Calculated results with some random noise added

Within approximate HSE06, interstitial hydrogen in silicon is found to have a transition level below conduction band (+1/-1) of 0.06 eV.